Machine-learning estimates, not calculations

{"formula": "film of WC(11-20) on GaAsO4(0001)", "xc": "ML-predicted r²SCAN+rVV10", "remark": "this method failed a lab check: work of separation", "work of separation per unit area [J m⁻²]": 2.2}
{"formula": "film of SmRh(100) on Ag3Sn(001)", "xc": "ML-predicted r²SCAN+rVV10", "work of separation per unit area [J m⁻²]": 2.8}
{"formula": "Pm-3m MgAu(111) on Fm-3m Au(111)", "xc": "ML-predicted r²SCAN+rVV10", "work of separation per unit area [J m⁻²]": 2.2}
{"formula": "anti-rutile-structured Ti2N(111) covered by TiN(001)", "xc": "ML-predicted r²SCAN+rVV10", "remark": "this method has passed no lab check, and failed one on pairs that react", "interface separation energy [J m⁻²]": 2.5}
{"formula": "film of FeRh(100) on cubic La(100)", "xc": "ML-predicted r²SCAN+rVV10", "work of separation per unit area [J m⁻²]": 3.2}
{"formula": "film of NiAs(10-10) on CaSb2O6(10-11)", "xc": "ML-predicted r²SCAN+rVV10", "remark": "this method failed a lab check: work of separation", "work of separation per unit area [J m⁻²]": 0.9}
{"formula": "film of IrO2(100) on Ti5Si3(10-11)", "xc": "ML-predicted r²SCAN+rVV10", "work of separation per unit area [J m⁻²]": 5.5}
{"formula": "B-ended aluminium diboride-structured ScB2(11−21) covered by Li(110)", "xc": "ML-predicted r²SCAN+rVV10", "remark": "this method has passed no lab check, and failed one on pairs that react", "interface separation energy [J m⁻²]": 2.7}
{"formula": "film of Ca(100) on CaMoO4(001)", "xc": "ML-predicted r²SCAN+rVV10", "remark": "this method failed a lab check: work of separation", "work of separation per unit area [J m⁻²]": 1.5}
{"formula": "R-3m PtCoO2(0001) on Pnma ThSe2(101)", "xc": "ML-predicted r²SCAN+rVV10", "remark": "this method failed a lab check: work of separation", "work of separation per unit area [J m⁻²]": 3}
{"formula": "film of Ru(10-11) on MgSiN2(100)", "xc": "ML-predicted r²SCAN+rVV10", "remark": "this method failed a lab check: work of separation", "work of separation per unit area [J m⁻²]": 2.8}
{"formula": "film of TaN(10-10) [P-6m2] on Pb(110)", "xc": "ML-predicted r²SCAN+rVV10", "work of separation per unit area [J m⁻²]": 0.9}
{"formula": "film of Cr(111) on cubic ZrO2(111)", "xc": "ML-predicted r²SCAN+rVV10", "remark": "this method failed a lab check: work of separation", "work of separation per unit area [J m⁻²]": 1.6}
{"formula": "Ta-ended aluminium diboride-structured TaB2(0001) covered by CuAu(101)", "xc": "ML-predicted r²SCAN+rVV10", "remark": "this method has passed no lab check, and failed one on pairs that react", "interface separation energy [J m⁻²]": 4}
{"formula": "film of Tc(0001) on Li(110)", "xc": "ML-predicted r²SCAN+rVV10", "work of separation per unit area [J m⁻²]": 2.3}
{"formula": "film of Ni(100) on Ir3Ge7(110)", "xc": "ML-predicted r²SCAN+rVV10", "work of separation per unit area [J m⁻²]": 3.7}
{"formula": "P4/nmm TaMoN(001) on Pm-3n Mo3Ge(100)", "xc": "ML-predicted r²SCAN+rVV10", "work of separation per unit area [J m⁻²]": 2.5}
{"formula": "film of LiO(10-10) on SrMg2N2(0001)", "xc": "ML-predicted r²SCAN+rVV10", "work of separation per unit area [J m⁻²]": 1}
{"formula": "film of Mo(110) on Sc5Si3(0001)", "xc": "ML-predicted r²SCAN+rVV10", "work of separation per unit area [J m⁻²]": 3.9}
{"formula": "P63/mmc Er(10-11) on Pnma Ni3B(010)", "xc": "ML-predicted r²SCAN+rVV10", "work of separation per unit area [J m⁻²]": 4.4}
{"formula": "R-3m LiPb(10-11) on Cmcm YSi(010)", "xc": "ML-predicted r²SCAN+rVV10", "work of separation per unit area [J m⁻²]": 1.4}
{"formula": "film of LaRh2(100) on InSbS3(001)", "xc": "ML-predicted r²SCAN+rVV10", "remark": "this method failed a lab check: work of separation", "work of separation per unit area [J m⁻²]": 2.1}
{"formula": "film of Rh2P(110) on BaTe3(100)", "xc": "ML-predicted r²SCAN+rVV10", "remark": "this method failed a lab check: work of separation", "work of separation per unit area [J m⁻²]": 1.7}
{"formula": "Pm-3m TiRu(100) on Im-3m Nb(110)", "xc": "ML-predicted r²SCAN+rVV10", "work of separation per unit area [J m⁻²]": 4.9}